{"formula": "P63/mmc Ru(0001)/Pnma BeAl2O4(010) interface, lattice match 2", "xc": "ML-r2SCAN+rVV10", "remark": "this method failed a lab check", "work of interfacial separation [J/m²]": 1.5}
{"formula": "Pm-3m FeNi3(110)/P21/m Bi2In4S9(001) interface", "xc": "ML-r2SCAN+rVV10", "remark": "this method failed a lab check", "work of interfacial separation [J/m²]": 2.3}
{"formula": "I4/mmm TiAl3(101)/Fd-3m ZnGa2O4(110) interface", "xc": "ML-r2SCAN+rVV10", "remark": "this method failed a lab check", "work of interfacial separation [J/m²]": 2.7}
{"formula": "I4/mmm Pt2Si(101)/F-43m AlP(110) interface", "xc": "ML-r2SCAN+rVV10", "remark": "this method failed a lab check", "work of interfacial separation [J/m²]": 1.7}